Estimates, from a fitted model

Each compound, then its ML-estimated thermal conductivity [W/(m K)]
BrOSb: 1.48
Tl3AsO3 (R3m): 0.77
Sr4ErIn3O10: 1.72
Br2Co4O7SiTe: 1.98
CsHoSe2: 1.64
InRbTe2: 0.94
NiAl9Sr: 31.7
AlMgBaF7: 2.30